K2Zr6O13 [C2/m], neutral O vacancy, O-rich by ML-r²SCAN => ΔEf 6.34 eV